Properties predicted by machine learning for known or invented materials.

lithium(110)/scandium disilicate (110) interface / ML-r²SCAN+rVV10 (remark: this method failed a lab check) / work of separation W_sep: 1.00 J/m^2
LaHf [Pbcm] / ML-DFT (r2SCAN) / plasma frequency: 2.47 eV